Machine-learning estimates for materials that may not exist (not calculations).

* largely disordered LaNb on HfO$_{2}$, with 7 interfacial O atoms per nm²: ML-r²SCAN (remark: a learned potential made the glass; this method failed a lab check) effective work function 3.28 eV